| crystal | space group | system | method | remark | result |
|---|---|---|---|---|---|
| monolayer WS2 on Cu3Au(111) | - | - | ML-r2SCAN+rVV10 | - | work of separation without relaxation 0.71 J m-2 |
| cubic KBF4 (potassium borofluoride) | Ia-3d | - | ML-DFT-r2SCAN | - | electron band mass 0.64 mₑ |
| cubic Sc2GeSe4 | Fd-3m | silicon atom occupying a scandium lattice site (Si_Sc), under the most favorable growth conditions for the defect | ML-r2SCAN+rVV10 with HSE06 band edges | further charges may be stable | formation energy with the Fermi level at midgap 1.04 eV |
| tetragonal Y3Ta6Al3S19 | P-4m2 | - | ML-r2SCAN and HSE06 | - | low-frequency dielectric constant 13.9 |
| orthorhombic C2H6Se2 | Fdd2 | - | ML-DFT-r2SCAN | - | shear modulus 4.64 GPa |
| monoclinic NpNi2O4 | P2_1/m | - | ML-r2SCAN+U | - | compression modulus 159 GPa |
| Zr4CrFeC4H2 | P4mm | (111) surface | ML-DFT-PBEsol | - | surface energy 1.92 J m-2 |
| interface between Ni3Sb and Ga2AsSb(110) | - | - | ML-DFT-r2SCAN | - | specific interfacial energy 0.50 J m-2 |
| rhombohedral CaBi2FeO6 | R3 | at T = 300 K | ML-r2SCAN+U | - | lattice thermal conductivity κl in the absence of isotopic disorder 2.20 W/mK |
| orthorhombic AgInSeS(011) surface | I2_12_12_1 | - | ML-r2SCAN+rVV10 | - | surface energy 0.51 J m-2 |
| tetragonal NiGe5Pd(113) surface | P4/mmm | - | ML-DFT-r2SCAN | - | WF 4.52 eV |
| NaLuTaNb6Br24 | I4/mmm | (110) surface, from the bulk band edges | ML-DFT-HSE06 | - | ionization potential 5.59 eV |
| monoclinic PdP2 (palladium diphosphide) | C2/m | (110) slab | ML-DFT-r2SCAN | - | surface energy 1.12 J m-2 |
| rhombohedral Bi2ZnPdS6 | R3 | - | ML-DFT-r2SCAN | - | electron band mass 0.65 mₑ |
| melt-quenched amorphous TiO2-Al2O3-ZrO2 (molar ratio 78.5:7.5:14) | - | - | ML-r2SCAN with HSE06's shift | a learned potential made the glass; this method failed a lab check | estimated Tauc optical gap 4.09 eV |
| AlN(11-20) [P6_3mc] on a SrTiO3(110) [Pm-3m] substrate, fit 2 | - | - | ML-r2SCAN+rVV10 with HSE06 band edges | - | valence band lineup (AlN measured from SrTiO3) 1.16 eV |